Estimates, from a fitted model

# ML-estimated atomic volume [Å³]; ML-estimated Debye temperature [K]; ML-estimated modulus of rigidity [GPa]; ML-estimated point of fusion [kelvins]
Ag2FeLiO8V2 | 12.21 380 35.5 1147
YInS2O | 19.57 290 34.4 1536
La2Pt2O7 | 13.21 390 68 1957
Na6Mo2ClO7F3 | 15.18 320 19.2 969
Na7GaC4H2O12F4 | 11.50 400 20.6 928
C15H15Cl5Pd5N3S3 | 13.29 220 7.8 561
SrBe2Ge2O7 | 11.74 510 54 1690
CsScH3CS2O10 | 13.22 330 16.4 856
Mn2CuBi5B5Se18 | 23.5 180 16.0 954
SrYCo2O5 | 11.91 410 66 1691
Cr2Fe3Ta2C19O19 | 16.20 350 20.3 1105
Pd2Zn3 | 14.66 330 51 1219
Eu2Zn5Sn | 21.9 240 31.2 1075
Rb0.75K0.25CSO3F3 [P21] | 16.17 190 5.8 391
Ba6Mn3H18PbSe19 | 21.1 180 11.1 851
K3MoIO4 | 22.5 210 10.9 1023
SrMnCuO4 | 12.01 440 56 1630
Sm3FeO5 | 13.64 380 59 2154
LiTi2H7 [P2/m] | 7.24 630 39.9 990
GaBa4AsF9Cl5 | 20.2 230 16.6 932
CoGd2O6Ti | 11.74 460 79 2096
TlO2 [Pnnm, no. 58] | 13.46 260 38.0 1114
H22PdC14S4N2O4 | 10.66 250 4.85 431
Cs2KVCl6 | 30.0 170 8.8 915